Estimates, from a fitted model

# ML-estimated Debye temperature [K]
SmSi3Pt: 369
BiOs: 189
Li3Nb7B8: 646
TaTe2Pb: 129
Mg2NbCo5B2: 522
Pb0.4Si0.24Ge0.16In0.2Te: 152
Ba0.8415Ag0.0085Ir4As12: 307
Lu0.12Rh0.88MnSi (No. 62): 417